# Properties predicted by machine learning for materials that may not exist

Q: What does ML-r²SCAN give for lanthanum disilicide (LaSi2) in P-3m1?
A: The lowest-energy plasmon is 14.3 eV.

Q: What does ML-r2SCAN+rVV10 give for non-crystalline In-B-Zr-O-N (cation ratio In:B:Zr = 64:20:16, N/(N+O) = 0.05) (remark: a learned potential made the glass)?
A: The mean cationic coordination number ⟨CN⟩ is 5.35.